{"formula": "MnRh2Te4", "sg": "C2/m", "case": "(101) surface", "xc": "ML-BEEF-vdW, on RPBE's structures", "adsorption energy of O by BEEF-vdW [eV]": 1.27}
{"formula": "Nb4Ga5Co5Ir2", "sg": "R3", "xc": "ML-DFT (r2SCAN)", "formation energy [eV/atom]": -0.38}
{"formula": "ordered Hf2.5Ti1.5MnPt5", "sg": "P63", "case": "(20-21) surface", "xc": "ML-DFT (r2SCAN)", "surface energy [J/m2]": 1.99}
{"formula": "β-AlxIn1−xGaO3 (x = 0.5)/β-(AlxGa1−x)2O3 (x = 0.375) heterostructure grown on β-Ga2O3(−201)", "xc": "an ML model of a dielectric-dependent hybrid+SOC", "remark": "this method failed a lab check", "hole barrier from the first layer into the second [eV]": 0.51}